# A fitted model's guesses for possibly hypothetical materials (not calculations)

compound  space group  method  remark  result
F-43m AlP(100) on Fm-3m MgO(100)  -  ML-r2SCAN+rVV10 with HSE06 band edges  -  valence-band offset (AlP minus MgO) 2.77 eV
53.3ZnO·35.6SiO2·11.1In2O3 glass  -  ML-r2SCAN meta-GGA  a learned potential made the glass  total dielectric constant (electronic + ionic) 10.2
tungsten monoboride (001)/tetragonal hafnium oxide (001)  -  ML-r2SCAN+rVV10 with HSE06 band edges  this method failed a lab check  n-type SBH 2.00 eV
AgPt8Se2  P4/mnc  ML-r2SCAN meta-GGA  -  plasma energy 3.42 eV